ML-r2SCAN+U gives Sr₃LaHo₂Ta₂O₁₂ (P1) (remark: 4f levels left out) an estimated band gap with spin-orbit coupling of 0.91 eV.
ML-r²SCAN predicts that Ba5Au2O8 (I4/mmm) (at 300 K) has a frequency below which heat is carried (50%) of 51.4 cm-1.
ML-r2SCAN+rVV10 gives Cd2P2Se6 (R-3) an estimated least direct gap slope with log volume of -1.21 eV.
ML-r2SCAN+rVV10 gives the PtGe₂Te₂Se₂ (001) surface (C2/m) an estimated gap at face of 0.17 eV.